TiNi on 6H-SiC(000-1) was studied in ML-r2SCAN with HSE06 band edges (remark: this method failed a lab check), where its electron barrier equals 0.91 eV.
Within ML-r2SCAN with HSE06 band edges, a V3Si/ZnTe (001) Schottky contact (remark: this method failed a lab check) is found to have an electron barrier of 1.46 eV.
Within ML-r2SCAN with HSE06 band edges, a PdIn/H-terminated diamond (111) Schottky contact (remark: this method failed a lab check) is found to have an electron barrier of 4.78 eV.
Within ML-r2SCAN with HSE06 band edges, a WGe2/GaSb (100) Schottky contact (remark: this method failed a lab check) is found to have an electron barrier of 0.38 eV.
ZrNi3 on ZnSe(001) was studied in ML-r2SCAN with HSE06 band edges (remark: this method failed a lab check), where its electron barrier equals 0.95 eV.
Mo3Si on AlGaN2(0001) was studied in ML-r2SCAN with HSE06 band edges (remark: this method failed a lab check), where its electron barrier equals 1.60 eV.
a LaRu2/diamond (110) Schottky contact was studied in ML-r2SCAN with HSE06 band edges (remark: this method failed a lab check), where its electron barrier equals 4.07 eV.
NbCrN on c-BN(001) was studied in ML-r2SCAN with HSE06 band edges (remark: this method failed a lab check), where its electron barrier equals 3.65 eV.